Estimated by a model fitted to DFT

Ca$_2$Si(001) with an InTaO$_4$(010) overlayer by ML-predicted r2SCAN+rVV10 -> ideal work of separation 1.8 J/m²
Fddd TiSi2(111) on Pm-3m NdHg(100) by ML-predicted r2SCAN+rVV10 -> ideal work of separation 2.7 J/m²
Y(0001)/rock salt-structured TaN(001) interface by ML-predicted r2SCAN+rVV10 (remark: this method has passed no lab check, and failed one on pairs that react) -> ideal work of separation 2.7 J/m²
LaCd(100) with a bcc W(111) overlayer by ML-predicted r2SCAN+rVV10 -> ideal work of separation 3.4 J/m²
Pm-3m NdCd(111) on Pm-3m TbHg(110) by ML-predicted r2SCAN+rVV10 -> ideal work of separation 2.2 J/m²
HfRu(110) with a Ta$_5$B$_6$(010) overlayer by ML-predicted r2SCAN+rVV10 -> ideal work of separation 5.4 J/m²
CoSn(10-10) with a FePt(001) overlayer by ML-predicted r2SCAN+rVV10 -> ideal work of separation 3.9 J/m²
Pd$_2$Ge(10-10) with a PdGe(111) overlayer by ML-predicted r2SCAN+rVV10 -> ideal work of separation 2.9 J/m²
TaSi$_2$(10-11) with a Tc(0001) overlayer by ML-predicted r2SCAN+rVV10 -> ideal work of separation 4.3 J/m²
HfRu(100) with a VRh$_3$(100) overlayer by ML-predicted r2SCAN+rVV10 -> ideal work of separation 5.3 J/m²
PbSe(110) with a ThSe$_2$(100) overlayer by ML-predicted r2SCAN+rVV10 -> ideal work of separation 0.3 J/m²
P42/mnm RuIn3(001) on Fm-3m MgS(100) by ML-predicted r2SCAN+rVV10 -> ideal work of separation 0.5 J/m²
Re(0001)/Bi$_2$O$_3$(010) interface by ML-predicted r2SCAN+rVV10 (remark: this method failed a lab check: a work of adhesion's change between two substrates) -> ideal work of separation 1.3 J/m²
Bi$_2$TeO$_5$(100) with a Hf$_5$Si$_3$(10-10) overlayer by ML-predicted r2SCAN+rVV10 (remark: this method failed a lab check: work of separation) -> ideal work of separation 3.4 J/m²
CaCl$_2$(110) with a TiRu(110) overlayer by ML-predicted r2SCAN+rVV10 (remark: this method failed a lab check: work of separation) -> ideal work of separation 0.7 J/m²
Sb$_2$S$_3$(100) with a Bi$_4$Se$_3$(0001) overlayer by ML-predicted r2SCAN+rVV10 (remark: this method failed a lab check: work of separation) -> ideal work of separation 0.3 J/m²